Surrogate-model predictions for real and hypothetical materials (not simulated directly):

crystal, symmetry, functional, mh* [m₀]
orthorhombic YCoS3, "Pnma, orthorhombic", ML-r²SCAN+rVV10, 0.9
monoclinic Nb12WO33, "C2, monoclinic", ML-DFT (r2SCAN), 6